# Machine-learning estimates for known or invented materials

ML-r2SCAN+rVV10 run on amorphous Zn57Ga30Sn13 oxide (remark: a learned potential made the glass) finished: modulus of elasticity = 104 GPa
ML-r2SCAN and r2SCAN+rVV10 run on NpCl₅ (C2/c, no. 15) finished: static dielectric constant ε0 = 6.6
ML-r2SCAN+rVV10 run on LiF (110) with a Cd (0001) overlayer (remark: this method failed a lab check) finished: W_sep = 0.37 J m⁻²
ML-HSE06 + spin-orbit coupling run on interface of InGaAs (In content 43.75%) with InP on AlAs₀.₃₁₂₅Sb₀.₆₈₇₅(001) (remark: this method failed a lab check) finished: valence band lineup (In₀.₄₃₇₅Ga₀.₅₆₂₅As measured from InP) = 0.44 eV
ML-r2SCAN+rVV10 run on amorphous 71.8CaO–28.2La₂O₃ (mol%) (remark: a learned potential made the glass) finished: mass per unit volume = 4.57 g cm⁻³
ML-RPBE run on FeCoPb2 (P6/mmm), (11-22) surface finished: DFT-RPBE adsorption energy E_ads of O = 0.19 eV
ML-r2SCAN meta-GGA run on La₂Pt₈B (Amm2, no. 38), (110) surface plane finished: E_vac − EF = 4.12 eV
ML-r2SCAN meta-GGA run on Sr₆SiTe₂S₁₂ (P2₁, no. 4) finished: shear modulus μ = 19.0 GPa
ML-r2SCAN+U and HSE06 run on HoLaTeO₆ (P3̄1c, no. 163) finished: electronic dielectric constant = 3.57
ML-r2SCAN+rVV10 run on YNiSb (110) grown on HfO₂ (010) [Pbca] (remark: this method failed a lab check) finished: W_sep = 1.73 J m⁻²
ML-r2SCAN meta-GGA run on Ba₆Fe₂As₃Pd₉ (Pmm2, no. 25), (100) surface plane finished: E_vac − EF = 2.75 eV
ML-r2SCAN meta-GGA run on TiVSnC (P63mc), (10-10) surface finished: r2SCAN-calculated adsorption energy E_ads for OH = -1.31 eV
ML-r2SCAN meta-GGA run on Hf₂Rh₆H (Fm3̄m, no. 225) finished: shear modulus μ = 122 GPa
ML-r2SCAN meta-GGA run on Hf₂Zr₇InAs₈Sb (R3m, no. 160) finished: heat of formation = -1.11 eV/atom
ML-r2SCAN with hybrid band edges run on amorphous B₀.₇Ga₀.₃O₁.₅ gate dielectric on 4H-SiC (remark: a learned potential made the glass; this method failed a lab check) finished: conduction band offset (B₀.₇Ga₀.₃O₁.₅ relative to 4H-SiC) = 1.51 eV
ML-r2SCAN meta-GGA run on CrIrPd₂ (P3̄1m, no. 162) finished: predicted bandgap = 0.00 eV
ML-r2SCAN+rVV10 with HSE06 band edges run on AuIn₂ (111)/single-layer SnSe₂ contact (remark: this method failed a lab check) finished: φBn = 0.04 eV
ML-HSE06 hybrid DFT run on BaCa₃Si₄O₁₂ (C2, no. 5) finished: predicted bandgap = 6.42 eV
ML-r2SCAN on a learned potential's paths run on BaMn₂O₄ (I4₁/a, no. 88), O diffusion via vacancies, ion charge: -2, path: the easiest finished: diffusion energy barrier = 0.75 eV
ML-r2SCAN+D3 run on amorphous As₂₃Ge₂₀Ga₆S₄₅Se₆ (remark: a learned potential made the glass) finished: per-atom formation energy = -0.20 eV/atom
ML-r2SCAN meta-GGA run on DyScIn4 (Cmmm), (151) surface finished: E_vac − EF = 3.89 eV
ML-r2SCAN meta-GGA run on ZrF₄ (Fdd2, no. 43), at 300 K finished: monoisotopic lattice thermal conductivity = 2.84 W/(m·K)
ML-r2SCAN and r2SCAN+rVV10 run on CdZnS₂ (P4̄m2, no. 115) finished: electronic dielectric constant = 5.52
ML-r2SCAN meta-GGA run on amorphous Si₀.₉La₀.₁O₁.₃₇N₀.₃₈₆ (remark: a learned potential made the glass) finished: predicted gap with tail states = 3.51 eV
an ML model of a learned potential run on amorphous As50Ba35Al8Y7 oxide finished: density (d) = 4.31 g cm⁻³
ML-r2SCAN+rVV10 run on Nb₂PdSe₆ (Cc, no. 9), (010) surface plane finished: γ_surf = 0.57 J m⁻²
ML-r2SCAN+rVV10 run on HgGa2S4 (I-4), (102) surface finished: γ_surf = 0.64 J m⁻²
ML-r2SCAN+rVV10 with HSE06 band edges run on TaB (001)/Sr₃Sn₂O₇ (100) Schottky contact (remark: this method failed a lab check) finished: φBn = -0.12 eV
ML-r2SCAN+rVV10 run on Mg3As2 (P42/nmc) finished: isotropic average of the lattice thermal conductivity tensor at room temperature without isotopic disorder (phonon Boltzmann equation, r2SCAN meta-GGA) = 4.5 W/(m·K)
ML-r2SCAN+rVV10 run on amorphous Si₀.₆₅Al₀.₃₅O₀.₇₃N₀.₇₃ (remark: a learned potential made the glass) finished: mass per unit volume = 2.91 g cm⁻³
ML-HSE06 hybrid DFT run on AlGeP (P3m1, no. 156), S_P center (remark: further charges may be stable) finished: (0/+) charge transition level above the VBM = 1.25 eV
ML-r2SCAN+rVV10 run on HgZnBe2Te4 (C2221) finished: predicted bandgap = 1.68 eV